# Estimates from a network trained on simulations (not simulated directly)

β-(InxGa1−x)2O3 (x = 0.25)–β-Ga2O3 heterointerface on β-In0.5Ga1.5O3(001); an ML model of a dielectric-dependent hybrid with spin–orbit coupling (remark: this method failed a lab check); VBM of β-In0.5Ga1.5O3 relative to β-Ga2O3 -0.02 eV
CaZr0.5Ge0.5O3/PbTiO3 on NdGaO3(001); an ML model of a dielectric-dependent hybrid with spin–orbit coupling (remark: this method failed a lab check); VBM of CaZr0.5Ge0.5O3 relative to PbTiO3 -1.85 eV
AgSbO3–BaxSr1−xTiO3 (x = 0.5) heterointerface on BiLuO3(001); an ML model of a dielectric-dependent hybrid with spin–orbit coupling (remark: this method failed a lab check); VBM of AgSbO3 relative to Ba0.5Sr0.5TiO3 0.23 eV
β-Al0.5In0.5GaO3/β-Al1.5In0.5O3 on β-Al0.25In0.25Ga1.5O3(001); an ML model of a dielectric-dependent hybrid with spin–orbit coupling (remark: this method failed a lab check); VBM of β-Al0.5In0.5GaO3 relative to β-Al1.5In0.5O3 0.49 eV
β-(AlxGa1−x)2O3 (x = 0.75)–β-(InxGa1−x)2O3 (x = 0.25) heterointerface on β-In0.25Ga1.75O3(010); an ML model of a dielectric-dependent hybrid with spin–orbit coupling (remark: this method failed a lab check); VBM of β-Al1.5Ga0.5O3 relative to β-In0.5Ga1.5O3 -0.13 eV
PbTiO3–PbHfO3 heterointerface on SrTiO3(001); an ML model of a dielectric-dependent hybrid with spin–orbit coupling (remark: this method failed a lab check); VBM of PbTiO3 relative to PbHfO3 0.27 eV
KxNa1−xSbO3 (x = 0.5)–KNbO3 heterointerface on PbTiO3(001); an ML model of a dielectric-dependent hybrid with spin–orbit coupling (remark: this method failed a lab check); VBM of K0.5Na0.5SbO3 relative to KNbO3 -0.51 eV
K0.5Ag0.5Ta0.5Nb0.5O3–LaGaO3 heterointerface on LaAl0.5Ga0.5O3(001); an ML model of a dielectric-dependent hybrid with spin–orbit coupling (remark: this method failed a lab check); VBM of K0.5Ag0.5Ta0.5Nb0.5O3 relative to LaGaO3 0.65 eV
SrTiO3–PbSnO3 heterointerface on LaScO3(001); an ML model of a dielectric-dependent hybrid with spin–orbit coupling (remark: this method failed a lab check); VBM of SrTiO3 relative to PbSnO3 -0.16 eV
β-AlxIn1−xGaO3 (x = 0.5)–β-(AlxGa1−x)2O3 (x = 0.125) heterointerface on β-Ga2O3(−201); an ML model of a dielectric-dependent hybrid with spin–orbit coupling (remark: this method failed a lab check); VBM of β-Al0.5In0.5GaO3 relative to β-Al0.25Ga1.75O3 0.42 eV
YxBi1−xLuO3 (x = 0.5)–YScO3 heterointerface on Y0.5Bi0.5LuO3(001); an ML model of a dielectric-dependent hybrid with spin–orbit coupling (remark: this method failed a lab check); VBM of Y0.5Bi0.5LuO3 relative to YScO3 0.77 eV
KSbO3–SrTiO3 heterointerface on KTaO3(001); an ML model of a dielectric-dependent hybrid with spin–orbit coupling (remark: this method failed a lab check); VBM of KSbO3 relative to SrTiO3 -0.66 eV
LaAlxSc1−xO3 (x = 0.75)–PbZrxGe1−xO3 (x = 0.25) heterointerface on Ba0.5Pb0.5HfO3(001); an ML model of a dielectric-dependent hybrid with spin–orbit coupling (remark: this method failed a lab check); VBM of LaAl0.75Sc0.25O3 relative to PbZr0.25Ge0.75O3 -0.66 eV
SrxPb1−xSnO3 (x = 0.5)–Sr0.5Ca0.5Sn0.5Ti0.5O3 heterointerface on Sr0.5Pb0.5SnO3(001); an ML model of a dielectric-dependent hybrid with spin–orbit coupling (remark: this method failed a lab check); VBM of Sr0.5Pb0.5SnO3 relative to Sr0.5Ca0.5Sn0.5Ti0.5O3 0.76 eV
La0.5Bi0.5Sc0.25Lu0.75O3–BaTiO3 heterointerface on SrZr0.75Sn0.25O3(001); an ML model of a dielectric-dependent hybrid with spin–orbit coupling (remark: this method failed a lab check); VBM of La0.5Bi0.5Sc0.25Lu0.75O3 relative to BaTiO3 0.54 eV
SrSnxTi1−xO3 (x = 0.5)–KTaO3 heterointerface on BiScO3(001); an ML model of a dielectric-dependent hybrid with spin–orbit coupling (remark: this method failed a lab check); VBM of SrSn0.5Ti0.5O3 relative to KTaO3 -0.19 eV
SrxPb1−xSnO3 (x = 0.5)–LaxBi1−xInO3 (x = 0.5) heterointerface on Y0.5Bi0.5Ga0.75Lu0.25O3(001); an ML model of a dielectric-dependent hybrid with spin–orbit coupling (remark: this method failed a lab check); VBM of Sr0.5Pb0.5SnO3 relative to La0.5Bi0.5InO3 -0.26 eV
β-Al0.75Ga1.25O3/β-Al0.75In0.25GaO3 on β-Al1.5Ga0.5O3(010); an ML model of a dielectric-dependent hybrid with spin–orbit coupling (remark: this method failed a lab check); VBM of β-Al0.75Ga1.25O3 relative to β-Al0.75In0.25GaO3 -0.05 eV
SrZrxTi1−xO3 (x = 0.5)–KTaO3 heterointerface on BaSnO3(001); an ML model of a dielectric-dependent hybrid with spin–orbit coupling (remark: this method failed a lab check); VBM of SrZr0.5Ti0.5O3 relative to KTaO3 -0.18 eV
BaxSr1−xTiO3 (x = 0.5)–KNbO3 heterointerface on NdGaO3(001); an ML model of a dielectric-dependent hybrid with spin–orbit coupling (remark: this method failed a lab check); VBM of Ba0.5Sr0.5TiO3 relative to KNbO3 0.34 eV
LaScO3–BaSnxTi1−xO3 (x = 0.25) heterointerface on Sr0.5Pb0.5TiO3(001); an ML model of a dielectric-dependent hybrid with spin–orbit coupling (remark: this method failed a lab check); VBM of LaScO3 relative to BaSn0.25Ti0.75O3 0.10 eV
BiScxIn1−xO3 (x = 0.5)–Ca0.5Pb0.5Hf0.75Ti0.25O3 heterointerface on AgNbO3(001); an ML model of a dielectric-dependent hybrid with spin–orbit coupling (remark: this method failed a lab check); VBM of BiSc0.5In0.5O3 relative to Ca0.5Pb0.5Hf0.75Ti0.25O3 -0.25 eV
AgTaxNb1−xO3 (x = 0.75)–KTaO3 heterointerface on Ba0.5Ca0.5ZrO3(001); an ML model of a dielectric-dependent hybrid with spin–orbit coupling (remark: this method failed a lab check); VBM of AgTa0.75Nb0.25O3 relative to KTaO3 0.48 eV
CaxPb1−xGeO3 (x = 0.5)–BaTixGe1−xO3 (x = 0.5) heterointerface on NaNbO3(001); an ML model of a dielectric-dependent hybrid with spin–orbit coupling (remark: this method failed a lab check); VBM of Ca0.5Pb0.5GeO3 relative to BaTi0.5Ge0.5O3 0.81 eV
PbHfxGe1−xO3 (x = 0.25)–K0.5Ag0.5Ta0.5Nb0.5O3 heterointerface on SrTiO3(001); an ML model of a dielectric-dependent hybrid with spin–orbit coupling (remark: this method failed a lab check); VBM of PbHf0.25Ge0.75O3 relative to K0.5Ag0.5Ta0.5Nb0.5O3 0.40 eV
Sr0.5Ca0.5Hf0.25Sn0.75O3–KTaxNb1−xO3 (x = 0.75) heterointerface on BaSn0.75Ti0.25O3(001); an ML model of a dielectric-dependent hybrid with spin–orbit coupling (remark: this method failed a lab check); VBM of Sr0.5Ca0.5Hf0.25Sn0.75O3 relative to KTa0.75Nb0.25O3 -0.63 eV
KTaxNb1−xO3 (x = 0.25)–AgTaO3 heterointerface on KTaO3(001); an ML model of a dielectric-dependent hybrid with spin–orbit coupling (remark: this method failed a lab check); VBM of KTa0.25Nb0.75O3 relative to AgTaO3 -0.49 eV
AgNbO3/LaAl0.5Y0.5O3 on AgNbO3(001); an ML model of a dielectric-dependent hybrid with spin–orbit coupling (remark: this method failed a lab check); VBM of AgNbO3 relative to LaAl0.5Y0.5O3 0.93 eV
Ba0.5Pb0.5Hf0.5Sn0.5O3–KNbO3 heterointerface on BiAl0.5Lu0.5O3(001); an ML model of a dielectric-dependent hybrid with spin–orbit coupling (remark: this method failed a lab check); VBM of Ba0.5Pb0.5Hf0.5Sn0.5O3 relative to KNbO3 0.54 eV
NaSbO3–Y0.5Bi0.5Al0.25Sc0.75O3 heterointerface on Ba0.5Ca0.5Hf0.75Ge0.25O3(001); an ML model of a dielectric-dependent hybrid with spin–orbit coupling (remark: this method failed a lab check); VBM of NaSbO3 relative to Y0.5Bi0.5Al0.25Sc0.75O3 -1.45 eV
AgNbO3–LaGaxSc1−xO3 (x = 0.25) heterointerface on NaNbO3(001); an ML model of a dielectric-dependent hybrid with spin–orbit coupling (remark: this method failed a lab check); VBM of AgNbO3 relative to LaGa0.25Sc0.75O3 0.92 eV
β-(AlxGa1−x)2O3 (x = 0.25)–β-AlInxGa1−xO3 (x = 0.5) heterointerface on β-In0.25Ga1.75O3(010); an ML model of a dielectric-dependent hybrid with spin–orbit coupling (remark: this method failed a lab check); VBM of β-Al0.5Ga1.5O3 relative to β-AlIn0.5Ga0.5O3 0.16 eV